# Estimates from a network trained on simulations for known or invented materials (not calculations)

amorphous Si66N18H16 (at.%, density 2.243 g/cm³) by ML-r2SCAN+rVV10 (remark: a learned potential made the glass) => formation energy per atom -0.13 eV atom⁻¹